The following values are all machine-learning estimates of the named functional's results, rather than calculations or measurements. Some random noise has been added.

Question: For Br on Si's site next to In on Si's site in zinc-blende SiGe (F-43m, an ordered alloy), what is the binding energy (positive if they attract) (between neutral defects) in ML-estimated HSE06? Answer: 1.3 eV.
We report the ML-estimated HSE06 pair binding energy (energy released on pairing) for neutral defects for the C(Ge)–Cr(i) pair in zinc-blende SiGe (F-43m, No. 216, compositionally ordered alloy) as 0.5 eV.
ML-estimated HSE06 complex binding energy (neutral defects, isolated defects minus complex) for a substitutional Pt dopant next to a substitutional vanadium dopant in Si-I: about 2.0 eV.
The table lists the ML-estimated HSE06 association energy (> 0 is attractive) for neutral pair from neutral constituents for interstitial Fe next to interstitial Hf in diamond-cubic Ge (Fd-3m) as about 1.6 eV.
Q: What is the ML-estimated HSE06 binding energy (positive if they attract) (between neutral defects) for a H–Pd defect pair (HGe–PdGe) in diamond-cubic Ge? A: 1.3 eV.
With the ML-estimated HSE06 functional, the binding energy for neutral pair from neutral constituents (positive = bound) for Cr_Si–Ta_Si in zinc-blende SiGe (alloy in an ordered configuration) works out to 1.2 eV.
For an interstitial hydrogen atom added to the As3V cluster in Ge, ML-estimated HSE06 gives the interstitial trapping energy (energy before capture minus energy after, neutral charge states throughout) as about 2.3 eV.
If you need the binding energy (energy cost of separating the pair) for neutral pair from neutral constituents for tungsten on a lattice site adjacent to hydrogen on a lattice site in diamond cubic Si, ML-estimated HSE06 gives 2.2 eV.
The ML-estimated HSE06 Eb (isolated defects minus complex) for neutral pair from neutral constituents for interstitial Ag next to interstitial Mn in diamond cubic Si (Fd-3m) is 0.5 eV.
Using ML-estimated HSE06, we find that the E_bind for neutral pair from neutral constituents (energy cost of separating the pair) for the Cr–Zn complex (Cr_Si–Zn_Si) in zincblende SiGe (No. 216, ordered alloy) is 0.5 eV.
In this work, the E_bind (> 0 is attractive) for neutral defects for a Ta_{Si}-Mn_{i} pair in zinc-blende SiGe (long-range-ordered alloy) at the ML-estimated HSE06 level is 1.4 eV.
Here the pairing energy (neutral pair from neutral constituents, isolated defects minus complex) for P on Si's site next to Sc on Si's site in zinc-blende SiGe (F-43m, an ordered alloy) is given by ML-estimated HSE06 as 1.44 eV.
Entry for diamond cubic Si (Fd-3m) containing one fluorine atom in an interstitial position attached to a single As4V defect: ML-estimated HSE06 incremental binding energy (separate cluster and interstitial minus the combined complex, all neutral) = about 0.37 eV.
The ML-estimated HSE06 data give the neutral-interstitial binding energy for the nitrogen interstitial trapped by a vacant site bordered by one Si in substitutional positions in diamond-cubic Ge as 3.81 eV.
ML-estimated HSE06 sequential binding energy (energy with which the preformed neutral cluster holds one further neutral interstitial) for the complex formed when one ruthenium atom in an interstitial position joins a vacancy decorated with one Si on adjacent substitutional sites in Ge: about 4.6 eV.
